Learned estimates of DFT results for real and hypothetical materials (not simulated directly):

ML-HSE06 run on Al2SiTe in I-42d, Te on Al's site (remark: further charges may be stable) finished: transition level above valence band (0/-1) = 0.83 eV
ML-HSE06 run on Cu2MgSnTe4 in I-42m, Sb on Te's site (remark: further charges may be stable) finished: transition level above valence band (0/-1) = 0.26 eV
ML-r²SCAN+rVV10 with HSE06 band edges run on Pb12H12Cl2CaN2O2 in P-1, F on O's site (remark: further charges may be stable) finished: transition level above valence band (0/-1) = 1.39 eV
ML-r²SCAN with HSE06 band edges run on iron(III) oxyfluoride in P4/nmm, O antisite on the F site (O_F) (remark: further charges may be stable) finished: transition level above valence band (0/-1) = 1.39 eV
ML-HSE06 run on Mg₃MoN₄ in Pmn2₁, missing Mo atom (v_Mo) (remark: further charges may be stable) finished: transition level above valence band (0/-1) = 3.39 eV
ML-HSE06 run on RbZn₂(BO₃)Cl₂ in R32, Co substitutional on Zn (Co_Zn) (remark: further charges may be stable) finished: transition level above valence band (0/-1) = 4.97 eV
ML-HSE06 run on yttrium aluminium garnet in Ia3̄d, N substitutional on O (N_O) (remark: further charges may be stable) finished: transition level above valence band (0/-1) = 2.77 eV
ML-HSE06 run on C₁₀H₈Br₄Te₆Pb in C2/c, missing H atom (v_H) (remark: further charges may be stable) finished: transition level above valence band (0/-1) = 1.02 eV